{"formula": "Sb2Cu2Te3", "sg": "No. 166", "xc": "ML-DFT (r2SCAN)", "theoretical density [g/cc]": 6.79}